These calculated values have been blurred a little, so none is exact.

In the approximate PBE0 description of Hf on Al's site next to a vacancy of La in rhombohedral LaAlO3 (R-3c), the transition level above valence band (-1/-2) is 0.87 eV.
The approximate hybrid DFT (HSE06) prediction for the binding energy (positive if they attract) (between neutral defects) of an As antisite on the Ga site complexed with a B substitutional on Ga (As_Ga–B_Ga) in GaAs is -0.23 eV.
[approximate PBE0] The transition level above valence band (+1/0) for Al on Si's site next to F on O's site in α-quartz SiO2 (P3221) is 0.8 eV.
This section concerns Al for Si in plane 3 (site 3, with 4 Si as neighbours) at a contact of amorphous Ti0.50Si0.50 on Si, wide sample 3, whose shift of the electron barrier in approximate HSE06+SOC is about 0.18 eV.
Note that the approximate DFT (r2SCAN) migration barrier (within the (0 0 1) plane) for vacancy-mediated S diffusion on the O sublattice in corundum Al2O3 (R-3c, net charge 0) (remark: At the highest saddle the closed shell isn't the lowest electronic state) is 4.7 eV.
